Machine-learning estimates, not calculations

Within ML-HSE, interstitial C next to interstitial Co in wurtzite GaN (P63mc) (remark: shallow levels aren't counted) is found to have a (-1/0) defect level above the top of the valence band of 3.09 eV. C-site S next to C-site Se in 4H-SiC was studied in ML-HSE (remark: shallow levels aren't counted), where its (+2/+4) defect level above the top of the valence band equals 1.6 eV. Be on Hf's site next to Lu on Hf's site in monoclinic HfO2 (P21/c) was studied in ML-estimated HSE (remark: shallow levels aren't counted), where its (-3/-1) defect level above the top of the valence band equals 1.87 eV. Within surrogate HSE, Ti on Al's site next to interstitial Ni in α-Al2O3 (R-3c) (remark: shallow levels aren't counted) is found to have a (0/+1) defect level above the top of the valence band of 4.32 eV.